# ML estimates (not calculations)

Q: What does ML-r²SCAN give for the (11-22) surface of YInCd [P-62m]?
A: The surface energy is 1.03 J/m².

Task: estimate the ML-r²SCAN result for GaCu$_6$Ba [R-3m].
Answer: estimated band gap 0.00 eV

Q: What does an ML model of the study of adsorption in HSE06+D4 (starting from r2SCAN's structures) give for a (211) slab of PtNiSc$_2$ [Fm-3m]?
A: The adsorption energy of H2O by HSE06+D4 is -1.00 eV.

Task: estimate the ML-r2SCAN+rVV10 result for cubic ScPd$_3$(100) deposited on fluorite-type PrH$_2$(110) (remark: this method failed a lab check).
Answer: work of separation 2.41 J/m²

Task: estimate the ML-r²SCAN result for CaLiPO$_4$ [Pna2$_1$].
Answer: formation energy -2.92 eV per atom

Task: estimate the ML-r2SCAN with HSE06's shift result for amorphous Y68La32 oxide (remark: a learned potential made the glass; this method failed a lab check).
Answer: estimated Tauc gap 5.12 eV

Q: What does ML-HSE give for amorphous As24Si21Se55 (remark: a learned potential made the glass)?
A: The estimated gap without tail states is 2.55 eV.

Task: estimate the ML-r2SCAN+rVV10 result for CdPrCsS$_3$ [Cmcm] (at 300 K).
Answer: isotopically pure lattice thermal conductivity 1.42 W/(m K)